Estimates, from a fitted model

# ML-estimated E_g [electronvolts]; ML-estimated bulk modulus [GPa]; ML-estimated volume per atom [Å³/atom]
Ba6PtSe2N6 0.79 47.3 24
KNaZrTe3 (potassium sodium zirconium telluride) 1.1 19.9 33
RbDy7S11 2.2 67 24
Na6Ta3Ag3W2S16 1.6 38.3 21
CaDy2O4 5.4 120 14.0
Cs2TiTl2Cl8 (cesium titanium thallium chloride) 2.5 14.2 32
Lu0.9Nd0.1VO4 (lutetium neodymium vanadium oxide) 3.7 140 13.1
SrZnSnS4 (strontium zinc tin sulfide) 2.9 37.6 25
Ba-Nd-Bi compound Ba3.61Nd0.39Bi3 0.26 30.4 41
In3AlAs3.84S0.16 1.0 63 26
KAl0.85Y0.15Te2 (potassium aluminum yttrium telluride) 2.1 18.1 34
Lu0.23Nd0.77VO4 (lutetium neodymium vanadium oxide) 3.6 121 14.1
Os0.8Te2Ti0.2 0.26 78 24
Tl4Sn0.98Si0.02Te3 0.21 28.0 32
ScFe2O4 (scandium iron oxide) 0.73 151 11.5
Sm3AlO6 5.6 146 13.9